Estimated by a model fitted to DFT

tetragonal ZrSiSe(001)/hexagonal LaSeF(10-10) by ML-r²SCAN+rVV10 (remark: this method failed a lab check: work of separation) → work per unit area to separate the interface into two free surfaces 0.49 J/m2
tetragonal Ta3B2(100)/bcc W(110) by ML-r²SCAN+rVV10 → work per unit area to separate the interface into two free surfaces 5.54 J/m2
CsCl-type PrHg(100)/tetragonal TiAl(110) by ML-r²SCAN+rVV10 → work per unit area to separate the interface into two free surfaces 2.43 J/m2
Fd-3m LaRh2(111) on P6/mmm TiB2(0001) by ML-r²SCAN+rVV10 → work per unit area to separate the interface into two free surfaces 4.54 J/m2